Estimated by a model fitted to DFT

| compound | theory | remark | work of separation [J/m²] |
|---|---|---|---|
| TiC(100) on FeGa₃(001) | ML-r2SCAN+rVV10 | this method failed a lab check: work of separation | 2.13 |
| Na(110) on top of SrF₂(110) | ML-r2SCAN+rVV10 | this method failed a lab check: a work of adhesion's change between two substrates | 0.46 |
| Mo(110) on Fe₃Si(100) | ML-r2SCAN+rVV10 | - | 4.87 |
| IrO₂(100) on CaZrO₃(100) | ML-r2SCAN+rVV10 | this method failed a lab check: work of separation | 2.42 |
| P21/m ZrS3(001) on I4/mcm Ba3SiO5(112) | ML-r2SCAN+rVV10 | - | 0.39 |
| Ag(110) on ScPd₃(100) | ML-r2SCAN+rVV10 | - | 2.82 |
| Pna21 MgSiN2(100) on Pmc21 AlGaN2(010) [wurtzite (10-10)] | ML-r2SCAN+rVV10 | - | 4.13 |
| Fe(110) on ZrH₂(112) | ML-r2SCAN+rVV10 | - | 2.87 |
| TiRu(111) on Al₅C₃N(0001) | ML-r2SCAN+rVV10 | this method failed a lab check: work of separation | 2.39 |
| Ce(111) on top of TiC(110) | ML-r2SCAN+rVV10 | this method has passed no lab check, and failed one on pairs that react | 4.06 |
| Ti(101̄1) on CuGaS₂(101) | ML-r2SCAN+rVV10 | this method failed a lab check: work of separation | 3.04 |
| Ba₃SnO(100) on NbIr₃(100) | ML-r2SCAN+rVV10 | - | 2.82 |